1. amorphous HfO2 with a TcSb metal gate: ML-DFT (r2SCAN) (remark: a learned potential made the glass; this method failed a lab check) effective work function of the metal on the dielectric 4.62 eV
2. GaTi on amorphous HfO2: ML-DFT (r2SCAN) (remark: a learned potential made the glass; this method failed a lab check) effective work function of the metal on the dielectric 3.78 eV
3. amorphous ZrO2 with a crystalline Mo3Ti metal gate: ML-DFT (r2SCAN) (remark: a learned potential made the glass; this method failed a lab check) effective work function of the metal on the dielectric 3.83 eV
4. amorphous HfO2 with a Ca3Ta metal gate: ML-DFT (r2SCAN) (remark: a learned potential made the glass; this method failed a lab check) effective work function of the metal on the dielectric 3.24 eV
5. amorphous HfO2 with a crystalline IrTa metal gate: ML-DFT (r2SCAN) (remark: a learned potential made the glass; this method failed a lab check) effective work function of the metal on the dielectric 4.16 eV
6. amorphous ZrO2 with an OsNb metal gate: ML-DFT (r2SCAN) (remark: a learned potential made the glass; this method failed a lab check) effective work function of the metal on the dielectric 4.03 eV
7. amorphous SiO2 with a crystalline Nb3TaN4 metal gate: ML-DFT (r2SCAN) (remark: a learned potential made the glass; this method failed a lab check) effective work function of the metal on the dielectric 4.70 eV
8. PtIr on amorphous HfSiO4: ML-DFT (r2SCAN) (remark: a learned potential made the glass; this method failed a lab check) effective work function of the metal on the dielectric 5.35 eV
9. amorphous Al2O3 with a Nb3Tl metal gate: ML-DFT (r2SCAN) (remark: a learned potential made the glass; this method failed a lab check) effective work function of the metal on the dielectric 4.02 eV
10. amorphous HfO2 with a Zr3Ni metal gate, with 2 interfacial O atoms per nm²: ML-DFT (r2SCAN) (remark: a learned potential made the glass; this method failed a lab check) effective work function of the metal on the dielectric 3.55 eV
11. amorphous Al2O3 with a V3Ni metal gate: ML-DFT (r2SCAN) (remark: a learned potential made the glass; this method failed a lab check) effective work function of the metal on the dielectric 4.03 eV
12. crystalline CuVN2 on amorphous Al2O3 with 4.5 O/nm² between them: ML-DFT (r2SCAN) (remark: a learned potential made the glass; this method failed a lab check) effective work function of the metal on the dielectric 5.29 eV
13. amorphous HfO2 with a Co3Zr metal gate: ML-DFT (r2SCAN) (remark: a learned potential made the glass; this method failed a lab check) effective work function of the metal on the dielectric 3.84 eV
14. amorphous HfO2 with a crystalline Hf3MoC4 metal gate: ML-DFT (r2SCAN) (remark: a learned potential made the glass; this method failed a lab check) effective work function of the metal on the dielectric 4.12 eV
15. amorphous HfO2 with an Ir3Tc metal gate: ML-DFT (r2SCAN) (remark: a learned potential made the glass; this method failed a lab check) effective work function of the metal on the dielectric 4.59 eV
16. amorphous ZrO2 with a crystalline CTi metal gate: ML-DFT (r2SCAN) (remark: a learned potential made the glass; this method failed a lab check) effective work function of the metal on the dielectric 4.71 eV
17. Sn3Zr on amorphous ZrO2 with 7 O/nm² between them: ML-DFT (r2SCAN) (remark: a learned potential made the glass; this method failed a lab check) effective work function of the metal on the dielectric 4.25 eV
18. amorphous ZrO2 with a Zn3V metal gate: ML-DFT (r2SCAN) (remark: a learned potential made the glass; this method failed a lab check) effective work function of the metal on the dielectric 3.92 eV
19. amorphous ZrO2 with a LaTc metal gate: ML-DFT (r2SCAN) (remark: a learned potential made the glass; this method failed a lab check) effective work function of the metal on the dielectric 3.55 eV
20. amorphous HfO2 with a largely disordered Cd3Ca metal gate, with 2 interfacial O atoms per nm²: ML-DFT (r2SCAN) (remark: a learned potential made the glass; this method failed a lab check) effective work function of the metal on the dielectric 3.77 eV
21. amorphous Al2O3 with an OsSb metal gate: ML-DFT (r2SCAN) (remark: a learned potential made the glass; this method failed a lab check) effective work function of the metal on the dielectric 4.57 eV
22. amorphous SiO2 with a crystalline W3Ta metal gate: ML-DFT (r2SCAN) (remark: a learned potential made the glass; this method failed a lab check) effective work function of the metal on the dielectric 4.24 eV
23. crystalline Hf3TiC4 on amorphous Al2O3: ML-DFT (r2SCAN) (remark: a learned potential made the glass; this method failed a lab check) effective work function of the metal on the dielectric 4.65 eV
24. amorphous HfO2 with a crystalline SiC metal gate, with 4.5 interfacial O atoms per nm²: ML-DFT (r2SCAN) (remark: a learned potential made the glass; this method failed a lab check) effective work function of the metal on the dielectric 4.01 eV
25. amorphous HfO2 with a CrPt metal gate, with 4.5 interfacial O atoms per nm²: ML-DFT (r2SCAN) (remark: a learned potential made the glass; this method failed a lab check) effective work function of the metal on the dielectric 4.92 eV
26. amorphous HfO2 with a Rh3Pd metal gate: ML-DFT (r2SCAN) (remark: a learned potential made the glass; this method failed a lab check) effective work function of the metal on the dielectric 4.74 eV
27. amorphous ZrO2 with a crystalline W3Zn metal gate: ML-DFT (r2SCAN) (remark: a learned potential made the glass; this method failed a lab check) effective work function of the metal on the dielectric 3.94 eV
28. amorphous Al2O3 with a largely disordered AuMg metal gate: ML-DFT (r2SCAN) (remark: a learned potential made the glass; this method failed a lab check) effective work function of the metal on the dielectric 3.74 eV
29. amorphous HfSiO4 with a WSi3 metal gate: ML-DFT (r2SCAN) (remark: a learned potential made the glass; this method failed a lab check) effective work function of the metal on the dielectric 4.37 eV
30. amorphous HfSiO4 with a MoW metal gate: ML-DFT (r2SCAN) (remark: a learned potential made the glass; this method failed a lab check) effective work function of the metal on the dielectric 4.18 eV
31. Cu3Cr on amorphous SiO2: ML-DFT (r2SCAN) (remark: a learned potential made the glass; this method failed a lab check) effective work function of the metal on the dielectric 4.07 eV
32. largely disordered Sc3Nb on amorphous ZrO2: ML-DFT (r2SCAN) (remark: a learned potential made the glass; this method failed a lab check) effective work function of the metal on the dielectric 3.50 eV